Estimates, from a fitted model

For each compound: ML-estimated thermal conductivity [W/mK]; ML-estimated bulk modulus K [GPa]; ML-estimated formation energy [eV/atom]; ML-estimated highest phonon frequency ω_max [cm-1]; ML-estimated linear expansion coefficient [10⁻⁶/K]
SnSc = 23.8, 71, -0.75, 220, 14
KEu7S2O17 = 2.93, 110, -2.96, 907, 11
CoSi3B4O13 = 6.1, 120, -2.72, 1365, 7.3
Y3BSO9 = 2.64, 130, -3.18, 1446, 10
CaCdGeO4 = 3.36, 100, -2.28, 775, 8
ZnPtO2 = 47.2, 200, -1.09, 643, 7.0
MgSiN2Yb0.018Nd0.002O0.03 = 18.2, 180, -1.42, 1003, 4.2
CsScF4 = 1.88, 41, -3.89, 530, 16